Machine-learning estimates, not calculations

crystal & theory & remark & work of separation [J/m2] \\
\hline
hexagonal Ti$_{3}$Al(0001) deposited on cubic Fe$_{3}$Si(111) & ML-estimated r²SCAN+rVV10 & - & 3.86 \\
cubic ScSe(100) deposited on hexagonal Zr$_{5}$Si$_{3}$(10$\bar{1}$0) & ML-estimated r²SCAN+rVV10 & - & 1.96 \\
hexagonal Mg(10$\bar{1}$1) deposited on cubic Li$_{3}$Sb(111) & ML-estimated r²SCAN+rVV10 & this method failed a lab check: work of separation & 0.6 \\
tetragonal TiGa$_{3}$(112) deposited on hexagonal VB$_{2}$(10$\bar{1}$2) & ML-estimated r²SCAN+rVV10 & - & 3.54 \\
trigonal HfTe$_{2}$(0001) deposited on hexagonal InN(10$\bar{1}$0) & ML-estimated r²SCAN+rVV10 & this method failed a lab check: work of separation & 0.53 \\
tetragonal Mo$_{3}$B$_{2}$(100) deposited on cubic LiZn(100) & ML-estimated r²SCAN+rVV10 & - & 3.15 \\
orthorhombic Ru$_{5}$Si$_{3}$(110) deposited on cubic Sc$_{3}$InN(110) & ML-estimated r²SCAN+rVV10 & - & 3.42 \\
cubic GeTe(110) deposited on tetragonal Ca$_{2}$ZnN$_{2}$(001) & ML-estimated r²SCAN+rVV10 & - & 0.57 \\